Machine-learning estimates, not calculations

cubic YH2(111)/cubic NiAl(110) by ML-predicted r2SCAN+rVV10 → work of separation 1.86 J/m²
NaCl-type ThGe(100)/tetragonal Cr5B3(001) by ML-predicted r2SCAN+rVV10 → work of separation 3.59 J/m²
cubic Ir(100)/rhombohedral Bi2Te2S(0001) by ML-predicted r2SCAN+rVV10 (remark: this method failed a lab check: work of separation) → work of separation 1.71 J/m²
Fe(110)/α-cristobalite-type SiO2(111) interface by ML-predicted r2SCAN+rVV10 (remark: this method failed a lab check: a work of adhesion's change between two substrates) → work of separation 1.21 J/m²
cubic PtSn2(111)/tetragonal NbAs(001) by ML-predicted r2SCAN+rVV10 → work of separation 2.69 J/m²
orthorhombic ZrPtGe(100)/hexagonal Ti(10-11) by ML-predicted r2SCAN+rVV10 → work of separation 4.08 J/m²
CsCl-type HoHg(100)/trigonal Co2AlSi2(01-11) by ML-predicted r2SCAN+rVV10 → work of separation 3.17 J/m²
P63/mmc Hf(0001) on Cmcm Hf3AlN(001) by ML-predicted r2SCAN+rVV10 → work of separation 4.04 J/m²
CuZn(110)/KBr(001) interface by ML-predicted r2SCAN+rVV10 (remark: this method failed a lab check: a work of adhesion's change between two substrates) → work of separation 0.36 J/m²
P63/mmc PtSn(10-11) on I-42d CuBS2(103) by ML-predicted r2SCAN+rVV10 (remark: this method failed a lab check: work of separation) → work of separation 1.27 J/m²
cubic AuZn(100)/α-Ta(110) by ML-predicted r2SCAN+rVV10 → work of separation 3.71 J/m²
cubic KCl(110)/orthorhombic Rb2PtS2(011) by ML-predicted r2SCAN+rVV10 → work of separation 0.52 J/m²
CsCl-type NdHg(111)/cubic SrTiO3(100) by ML-predicted r2SCAN+rVV10 (remark: this method failed a lab check: work of separation) → work of separation 1.89 J/m²
tetragonal NbP(103)/cubic LaMg(110) by ML-predicted r2SCAN+rVV10 → work of separation 2.63 J/m²
orthorhombic AuSn4(010)/fcc Ac(100) by ML-predicted r2SCAN+rVV10 → work of separation 2.38 J/m²
I4/mmm Cs2HgO2(101) on Pm-3m KZnF3(100) by ML-predicted r2SCAN+rVV10 → work of separation 0.66 J/m²
α-Al(111)/orthorhombic Ba2ZnSb2(010) by ML-predicted r2SCAN+rVV10 (remark: this method failed a lab check: work of separation) → work of separation 0.82 J/m²
P-6m2 MoC(10-10) on Pnma ZrPtGe(001) by ML-predicted r2SCAN+rVV10 → work of separation 3.82 J/m²
Al(111)/tetragonal zirconia-type ZrO2(001) interface by ML-predicted r2SCAN+rVV10 (remark: this method failed a lab check: a work of adhesion's change between two substrates) → work of separation 1.27 J/m²
hexagonal Mo2GaC(0001)/monoclinic Ir4Si5(100) by ML-predicted r2SCAN+rVV10 → work of separation 3.97 J/m²
cubic Mo3Si(111)/trigonal InSiTe3(0001) by ML-predicted r2SCAN+rVV10 (remark: this method failed a lab check: work of separation) → work of separation 2.57 J/m²
cubic TaN(100)/rhombohedral Bi3Se4(0001) by ML-predicted r2SCAN+rVV10 → work of separation 1.77 J/m²
orthorhombic Ir2Si(100)/cubic GaP(100) by ML-predicted r2SCAN+rVV10 (remark: this method failed a lab check: work of separation) → work of separation 3.82 J/m²
cubic RbCaF3(110)/chalcopyrite CuInTe2(110) by ML-predicted r2SCAN+rVV10 → work of separation 0.64 J/m²